Machine-learning estimates, not calculations

ScPd₃(111) (Pm-3m) on an Al₂O₃(11-23) (R-3c) substrate | ML-r2SCAN+rVV10 (remark: this method failed a lab check: work of separation) | work per unit area to separate the interface into two free surfaces 2.16 J/m^2
Ba(110) bonded to PtCoO₂(11−20) | ML-r2SCAN+rVV10 (remark: this method has passed no lab check, and failed one on pairs that react) | reversible work per unit area to separate the interface into two free surfaces 2.52 J/m^2
Cmcm TlI(111) on R-3 TiNb3O6(10-11) | ML-r2SCAN+rVV10 | work per unit area to separate the interface into two free surfaces 0.59 J/m^2
MoC(10-10) (P-6m2) on a HgF₂(110) (Fm-3m) substrate | ML-r2SCAN+rVV10 (remark: this method failed a lab check: work of separation) | work per unit area to separate the interface into two free surfaces 1.54 J/m^2
TbMg(100) (Pm-3m) on a PdCu₃(111) (Pm-3m) substrate | ML-r2SCAN+rVV10 | work per unit area to separate the interface into two free surfaces 3 J/m^2
Pr₂O₃(100) (Ia-3) on a BaTe(100) (Fm-3m) substrate | ML-r2SCAN+rVV10 | work per unit area to separate the interface into two free surfaces 0.76 J/m^2
Pm-3m YPd3(110) on P63/mmc Ru(0001) | ML-r2SCAN+rVV10 | work per unit area to separate the interface into two free surfaces 3.56 J/m^2
Nb(100) (Im-3m) on a LaRu₂(111) (Fd-3m) substrate | ML-r2SCAN+rVV10 | work per unit area to separate the interface into two free surfaces 3.57 J/m^2